compound	space group	system	functional	ionization potential [eV]
Ta₆Cr₆Mo₁₀O₅₇(010) slab	P1̄, #2	-	ML-r²SCAN+U	7.5
SrCoO2	R-3m	(10-14) surface	ML-r²SCAN+U	3.4
Ca₅MnP₄(101̄) slab	Cm, #8	-	ML-r2SCAN meta-GGA	3.2
Ni₁₇Sb₆O₃₂(011̄2) slab	R3̄m, #166	-	ML-r2SCAN meta-GGA	5.6